Machine-learning estimates, not calculations

Compound & Theory & Remark & Ideal work of separation [J m-2] \\
\hline
cubic HfN(100)/cubic PdSb$_{2}$(111) stack & ML-predicted r²SCAN+rVV10 & - & 2 \\
cubic Ag(110)/tetragonal CuInSe$_{2}$(110) stack & ML-predicted r²SCAN+rVV10 & this method failed a lab check: work of separation & 1.1 \\
cubic Al(110)/cubic Mo(111) stack & ML-predicted r²SCAN+rVV10 & - & 4.5 \\
cubic Ge(111)/cubic GaAs(110) stack & ML-predicted r²SCAN+rVV10 & - & 1.3 \\
cubic Au(110)/cubic MgO(100) stack & ML-predicted r²SCAN+rVV10 & this method failed a lab check: work of separation & 0.8 \\
tetragonal ZnP$_{2}$(001)/cubic Cu$_{3}$NbSe$_{4}$(100) stack & ML-predicted r²SCAN+rVV10 & - & 0.7 \\
orthorhombic NiSb$_{2}$(010)/hexagonal Ru(10$\bar{1}$0) stack & ML-predicted r²SCAN+rVV10 & - & 2.8 \\
cubic NbIr$_{3}$(110)/cubic ZrW$_{2}$(110) stack & ML-predicted r²SCAN+rVV10 & - & 6.9 \\
tetragonal Nb$_{3}$B$_{2}$(111)/cubic Ti$_{3}$InN(110) stack & ML-predicted r²SCAN+rVV10 & - & 4.7 \\
P-62m TaN(10-11) on Pnma Ru2Si(001) & ML-predicted r²SCAN+rVV10 & - & 3.3 \\
Pnma Fe3C(010) on P63/mmc Ru(10-11) & ML-predicted r²SCAN+rVV10 & - & 5.2 \\
cubic PrPt$_{2}$(100)/orthorhombic DyCl$_{3}$(001) stack & ML-predicted r²SCAN+rVV10 & this method failed a lab check: work of separation & 1.3 \\
rhombohedral YI$_{3}$(0001)/rhombohedral Bi$_{2}$Te$_{3}$(0001) stack & ML-predicted r²SCAN+rVV10 & - & 0.2 \\
hexagonal TaB$_{2}$(10$\bar{1}$1)/cubic Pd(100) stack & ML-predicted r²SCAN+rVV10 & - & 3.9 \\
orthorhombic CuSe$_{2}$(101)/cubic GaP(100) stack & ML-predicted r²SCAN+rVV10 & this method failed a lab check: work of separation & 0.8 \\
tetragonal TiAlN$_{2}$(001) [rock salt (100)]/cubic Co$_{2}$MnGe(111) stack & ML-predicted r²SCAN+rVV10 & - & 3.8 \\